# ML estimates for known or invented materials (not calculations)

Crystal & Functional & Contact potential [eV] \\
\hline
Li(110) [Im$\bar{3}$m] covered by Nb$_3$S$_4$(10$\bar{1}$0) [P6$_3$/m], coincidence cell 2 & ML-r²SCAN+rVV10 & 1.26 \\
LaRh$_2$(111) [Fd$\bar{3}$m] covered by TiGa$_3$(001) [I4/mmm] & ML-r²SCAN+rVV10 & 1.29 \\
TaIr$_3$(100) [Pm$\bar{3}$m] covered by Al(111) [Fm$\bar{3}$m] & ML-r²SCAN+rVV10 & -0.95 \\
P63/mmc Pt2Si3(0001) on Immm V3B4(110), fit 2 & ML-r²SCAN+rVV10 & -0.46 \\
Im-3m Fe(100) on Fm-3m Cu(100) & ML-r²SCAN+rVV10 & -0.71 \\
Pd(110) [Fm$\bar{3}$m] covered by ZrSi$_2$(010) [Cmcm] & ML-r²SCAN+rVV10 & -0.50 \\
ThIr$_5$(0001) [P6/mmm] covered by TiSi$_2$(010) [Cmcm] & ML-r²SCAN+rVV10 & -0.85 \\
LaSn$_3$(110) [Pm$\bar{3}$m] covered by Ni$_2$Si(001) [Pnma] & ML-r²SCAN+rVV10 & 0.94 \\
Ta$_2$N(0001) [P$\bar{3}$1m] covered by YSi$_2$(10$\bar{1}$1) [P6/mmm] & ML-r²SCAN+rVV10 & -0.73 \\
Fm-3m Ca(100) on Pnma MoGe2(001) & ML-r²SCAN+rVV10 & -1.76 \\
PtSe$_2$(0001) [P$\bar{3}$m1] covered by Ag$_3$Sn(100) [Pmmn] & ML-r²SCAN+rVV10 & -0.39 \\
Imm2 Cu2SnTe3(010) on P4/nmm InBi(001) & ML-r²SCAN+rVV10 & 0.13 \\
NaC(100) [Fm$\bar{3}$m] covered by MoC(10$\bar{1}$0) [P$\bar{6}$m2] & ML-r²SCAN+rVV10 & 1.71 \\
Im-3m Cr(111) on Pm-3m HfIr3(111) & ML-r²SCAN+rVV10 & -1.16 \\
LaMg(110) [Pm$\bar{3}$m] covered by Zr(10$\bar{1}$1) [P6$_3$/mmc] & ML-r²SCAN+rVV10 & 0.45 \\
Ru(10$\bar{1}$1) [P6$_3$/mmc] covered by La(0001) [P6$_3$/mmc] & ML-r²SCAN+rVV10 & -1.62 \\
YGe(010) [Cmcm] covered by W$_5$Si$_3$(110) [I4/mcm] & ML-r²SCAN+rVV10 & 1.95 \\
AuZn(110) [Pm$\bar{3}$m] covered by Co$_2$Al$_9$(011) [P2$_1$/c] & ML-r²SCAN+rVV10 & -0.77 \\
Mo$_2$N(001) [I4$_1$/amd] covered by V$_3$Sb(111) [Pm$\bar{3}$n], coincidence cell 3 & ML-r²SCAN+rVV10 & 0.05 \\
Co$_2$MnSn(110) [Fm$\bar{3}$m] covered by GdSb(100) [Fm$\bar{3}$m] & ML-r²SCAN+rVV10 & -0.54 \\
Nb$_2$GaC(0001) [P6$_3$/mmc] covered by Ni$_3$P(110) [I$\bar{4}$] & ML-r²SCAN+rVV10 & 0.12 \\
I4/mmm Hf3Te2(001) on P63/mmc Ru(10-11), fit 4 & ML-r²SCAN+rVV10 & -0.96 \\
CoSi$_2$(111) [Fm$\bar{3}$m] covered by PrB$_6$(111) [Pm$\bar{3}$m] & ML-r²SCAN+rVV10 & -1.22 \\
P6/mmm MgB2(10-11) on Cmcm SrSn(010) & ML-r²SCAN+rVV10 & 1.52 \\